{"compound": "Cu4MgSi2", "space_group": "R-3m, rhombohedral", "method": "ML-r²SCAN", "shear modulus [GPa]": 35.7}
{"compound": "ZnS2O6H2", "space_group": "P-3, trigonal", "method": "ML-r²SCAN+rVV10", "remark": "without LO-TO splitting", "highest Γ-point phonon frequency [cm-1]": 3294}
{"compound": "a-Mn83C14H3 (density 2.496 g/cm³)", "method": "ML-r²SCAN+rVV10", "remark": "a learned potential made the glass", "E [GPa]": 160}
{"compound": "amorphous Lu71Ga16Nb13 oxide", "method": "ML-r²SCAN", "remark": "a learned potential made the glass", "εs": 16.2}
{"compound": "Sn2Mg2Pu3", "space_group": "Immm, orthorhombic", "method": "ML-r²SCAN", "plasma frequency ωp [eV]": 1.64}
{"compound": "Y4MgSi3", "space_group": "I4/mcm", "method": "ML-GGA-PBEsol", "intrinsic resistivity at 300 K [uOhm cm]": 97}
{"compound": "Cs2Se2S", "space_group": "Cmc21, orthorhombic", "method": "ML-r²SCAN+rVV10", "formation energy per atom [eV/atom]": -1.00}
{"compound": "strontium hafnate/LaSc0.5Ga0.5O3 heterojunction (substrate: PbZr0.5Ti0.5O3(001))", "method": "an ML model of a dielectric-dependent hybrid + SOC", "remark": "this method failed a lab check", "valence band offset ΔEv (positive if lower in LaGa0.5Sc0.5O3) [eV]": -0.48}
{"compound": "amorphous 54.9SrO–22Y2O3–23.2HfO2 (mol%)", "method": "ML-r²SCAN", "remark": "a learned potential made the glass", "εs": 16.0}
{"compound": "niobium (110)/monolayer palladium diselenide junction", "method": "ML-r²SCAN+rVV10", "ideal work of separation (unrelaxed) [J/m^2]": 5.27}
{"compound": "hexagonal molybdenum disulfide (0001)/hexagonal niobium nitride (10-10) interface", "method": "ML-r²SCAN+rVV10", "remark": "this method failed a lab check", "ideal work of separation (W_sep) [J/m^2]": 0.41}
{"compound": "amorphous 60.8Al2O3–33.3HfO2–5.8P2O5 (mol%)", "method": "ML-r²SCAN with HSE06's shift", "remark": "a learned potential made the glass; this method failed a lab check", "predicted Tauc bandgap Eg [eV]": 6.02}
{"compound": "Tl6FeTe4", "space_group": "P63mc", "method": "ML-r²SCAN+rVV10", "remark": "without LO-TO splitting", "highest Γ-point phonon frequency [cm-1]": 169}
{"compound": "Sr2MgMoO6", "space_group": "R32", "method": "ML-r²SCAN", "shear modulus [GPa]": 68}
{"compound": "CaAl2HfO6", "space_group": "Pnnm", "system": "O vacancy", "method": "ML-DD-RSH-CAM", "remark": "further charges may be stable", "trap level Et − Ev (+/0) [eV]": 5.33}
{"compound": "V4AlSe6O2", "space_group": "Cm, monoclinic", "system": "(001) surface plane", "method": "ML-r²SCAN", "ΔE_CO* (r2SCAN) [eV]": -0.79}